At the ML-DFT (r2SCAN) level, tetragonal Y5Pt2Ag (I4/mcm) shows an interband ε2 (1.5 eV) of 24.0.

At the ML-DFT (r2SCAN) level, tetragonal W2Pd9Sb (P4/mmm) shows an interband ε2 (1.5 eV) of 39.7.

According to ML-DFT (r2SCAN), monoclinic Y4SiAsSe2 (P2/m) has an interband ε2 (1.5 eV) of 5.13.

According to ML-DFT (r2SCAN), Ti4Ge2Zn3 (C2/m) has an interband ε2 (1.5 eV) of 23.9.

At the ML-DFT (r2SCAN) level, orthorhombic LaCaAs2 (Cmcm) shows an interband ε2 (1.5 eV) of 6.10.

According to ML-DFT (r2SCAN), tetragonal Al2BiPPd10 (P4/mmm) has an interband ε2 (1.5 eV) of 42.7.

According to ML-DFT (r2SCAN), tetragonal Hf8Nb14Cr7In7N12 (P-4m2) has an interband ε2 (1.5 eV) of 27.0.

According to ML-DFT (r2SCAN), Mg4Rh3Au (R-3m) has an interband ε2 (1.5 eV) of 23.3.

According to ML-DFT (r2SCAN), orthorhombic Nb12Zn2In3Bi (Cmcm) has an interband ε2 (1.5 eV) of 31.7.

At the ML-r2SCAN+rVV10 level, orthorhombic Ba2CoGe (Amm2) shows an interband ε2 (1.5 eV) of 14.7.

According to ML-DFT (r2SCAN), trigonal Ca16YbIn7Cu8 (P-3m1) has an interband ε2 (1.5 eV) of 16.0.

According to ML-DFT (r2SCAN), orthorhombic AgSrSn3 (Cmcm) has an interband ε2 (1.5 eV) of 20.7.

According to ML-DFT (r2SCAN), tetragonal Mg3La4In (P4/mmm) has an interband ε2 (1.5 eV) of 28.7.

At the ML-DFT (r2SCAN) level, orthorhombic Nb5Rh6Sb (Immm) shows an interband ε2 (1.5 eV) of 41.5.

At the ML-DFT (r2SCAN) level, cubic CrTi3N4 (Pm-3m) shows an interband ε2 (1.5 eV) of 8.6.

At the ML-r2SCAN+rVV10 level, rhombohedral AgInSe2 (R3m) shows an interband ε2 (1.5 eV) of 2.57.

According to ML-DFT (r2SCAN), monoclinic K2Pt3Sb3 (Cm) has an interband ε2 (1.5 eV) of 13.9.

According to ML-DFT (r2SCAN), TaAu4Ga3 (R-3m) has an interband ε2 (1.5 eV) of 34.0.

According to ML-DFT (r2SCAN), rhombohedral La6CoNiPt2 (R3) has an interband ε2 (1.5 eV) of 25.4.

According to ML-DFT (r2SCAN), Rh3Al (Fm-3m) has an interband ε2 (1.5 eV) of 43.3.

According to ML-r2SCAN+rVV10, MgTeAsSe (I4mm) has an interband ε2 (1.5 eV) of 6.7.

At the ML-DFT (r2SCAN) level, tetragonal Y2Sr3AgSi4 (P-4m2) shows an interband ε2 (1.5 eV) of 15.6.

According to ML-DFT (r2SCAN), Ba3Ni7Si2 (R-3m) has an interband ε2 (1.5 eV) of 17.9.

At the ML-DFT (r2SCAN) level, orthorhombic Cr5RhIr6 (Immm) shows an interband ε2 (1.5 eV) of 44.0.